Rough figures, taken from calculations and perturbed at random.

The entry for Ca on Zr's site next to Hf on Zr's site in monoclinic ZrO2 (P21/c) records the approximate r2SCAN binding energy Eb (energy cost of separating the pair) for Ca_Zr^2- + Hf_Zr^0 → (Ca_Zr–Hf_Zr)^2- as 0.03 eV.
Within approximate HSE06, the binding energy Eb (energy cost of separating the pair) for p-type limit, EF = Ev for the (O_i–S_C) defect complex in 4H-carborundum (remark: S_C–O_i(+2) is lower with its parts further apart) comes to about -0.7 eV.
The binding energy Eb (energy cost of separating the pair) for Al_Zr^0 + La_Zr^0 → (Al_Zr–La_Zr)^0 that approximate PBE0 assigns to the (La_Zr–Al_Zr) defect complex in ordered Hf0.5Zr0.5O2 (Pc, chemically ordered alloy) (remark: the host may rearrange around Al_Zr–La_Zr(0)) is about 1.6 eV.
Based on approximate r2SCAN, the binding energy Eb (energy cost of separating the pair) for Ca_Al^- + Ca_Al^- → (Ca_Al–Ca_Al)^2- for the (Ca_Al–Ca_Al) defect complex in corundum (aluminum(III) oxide) is estimated at about -0.5 eV.
For the (La_Al–Ga_Al) defect complex in sapphire (aluminum(III) oxide), the binding energy Eb (energy cost of separating the pair) for Ga_Al^0 + La_Al^2+ → (Ga_Al–La_Al)^2+ expected from approximate PBE0 is -0.13 eV.
For reference, the approximate HSE06 binding energy Eb (energy cost of separating the pair) for p-type limit, EF = Ev for the (v_P–Be_In) defect complex in indium monophosphide (InP) is about 1.67 eV.
Modelling the (Zr_Hf–C_O) defect complex in polar orthorhombic hafnium(IV) oxide (Pca2_1) with approximate PBE0, one finds that the binding energy Eb (energy cost of separating the pair) for C_O^3+ + Zr_Hf^0 → (C_O–Zr_Hf)^3+ is about -0.33 eV.
